Estimated by a model fitted to DFT

Crystal; Functional; Remark; W_sep [J/m^2]
Mo5Si3(110) (I4/mcm) on a Sn2S3(001) (Pnma) substrate; ML-r2SCAN+rVV10; this method failed a lab check: work of separation; 2.15
Fm-3m AgBr(111) on Fm-3m Be2C(111); ML-r2SCAN+rVV10; -; 0.69
Pmmn Cu3Ge(001) on P-6m2 WC(10-11); ML-r2SCAN+rVV10; -; 3.39
Cd(0001) (P6_3/mmc) on a TaNi2(110) (I4/mmm) substrate; ML-r2SCAN+rVV10; -; 2.47
HoHg(100) (Pm-3m) on a ZrO2(100) (Pca2_1) substrate; ML-r2SCAN+rVV10; this method failed a lab check: work of separation; 2.87
P4/mmm TiAl(001) on C2/m TiO(001); ML-r2SCAN+rVV10; -; 3
WN(0001) (P-6m2) on an In4Se3(010) (Pnnm) substrate; ML-r2SCAN+rVV10; this method failed a lab check: work of separation; 1.99
Nb2Se3(10-1) (P2_1/m) on a GaN(100) (F-43m) substrate; ML-r2SCAN+rVV10; this method failed a lab check: work of separation; 1.34
NbGa3(112) (I4/mmm) on a ZnTe(110) (F-43m) substrate; ML-r2SCAN+rVV10; this method failed a lab check: work of separation; 0.78
Fm-3m LaBi(100) on P4/mcc TaTe4(100); ML-r2SCAN+rVV10; -; 0.68
TiS2(0001) (P-3m1) on an AgScSe2(10-10) (P-3m1) substrate; ML-r2SCAN+rVV10; -; 0.26
P63/mmc MnSb(10-10) on Fm-3m Fe3Al(110); ML-r2SCAN+rVV10; -; 2.84